Estimates for ideal, clean interfaces

According to ML-predicted r2SCAN+rVV10, Pb(001) on Ni2Si(210) (Co2Si structure) (remark: this method has passed no lab check, and failed one on pairs that react) has a work of separation of 1.68 J/m².
At the ML-predicted r2SCAN+rVV10 level, the rhombohedral B₁₃C₂(0001)/rhombohedral Ba₃As₂O₈(0001) interface (remark: this method failed a lab check: work of separation) shows a work of separation of 2.7 J/m².
According to ML-predicted r2SCAN+rVV10, the hexagonal Zn(0001)/rhombohedral ScBO₃(101̄4) interface (remark: this method failed a lab check: work of separation) has a work of separation of 0.55 J/m².
At the ML-predicted r2SCAN+rVV10 level, Pmmn Cu3Al(021) on Pnma ZrPtGe(001) shows a work of separation of 3.16 J/m².